These calculated values have been blurred a little, so none is exact.

This section concerns a nearest-neighbor O_As–Be_Al pair in zinc-blende aluminum arsenide (F4̄3m, cubic), whose association energy for neutral defects (> 0 is attractive) in approximate hybrid DFT (HSE06) is about 2.05 eV.
In this work, the association energy for neutral defects (> 0 is attractive) for a nearest-neighbor Naᵢ–Au_Si pair in diamond cubic silicon (Fd3̄m, cubic) at the approximate hybrid DFT (HSE06) level is 0.91 eV.
For a nearest-neighbor Te_P–N_P pair in cubic gallium phosphide, we find the approximate hybrid DFT (HSE06) association energy for neutral defects (> 0 is attractive) to be 0.13 eV.
Next is a nearest-neighbor V_O–Ga_Sn pair in rutile tin dioxide (P4₂/mnm, tetragonal), where approximate hybrid DFT (HSE06) puts the association energy for neutral defects (> 0 is attractive) at 2.93 eV.
For the association energy for neutral defects (> 0 is attractive) for a nearest-neighbor Cᵢ–C_Si pair in 4H-silicon carbide (P6₃mc, hexagonal), the approximate hybrid DFT (HSE06) value is about 2.63 eV.
Modelling a nearest-neighbor Si_Hf–Mg_Hf pair in ferroelectric orthorhombic hafnium oxide (remark: the host may rearrange around Mg_Hf–Si_Hf(0); the host may rearrange around Mg_Hf(0)) with approximate hybrid DFT (HSE06), one finds that the association energy for neutral defects (> 0 is attractive) is 1.31 eV.
Result for a nearest-neighbor La_Zr–Ga_Zr pair in m-zirconia (remark: the host may rearrange around Ga_Zr–La_Zr(0)), approximate hybrid DFT (HSE06) level, association energy for neutral defects (> 0 is attractive): about 2.13 eV.
Note that the approximate hybrid DFT (HSE06) association energy for neutral defects (> 0 is attractive) for O on F's site next to interstitial H in CaF2 (Fm-3m) is about 5.36 eV.
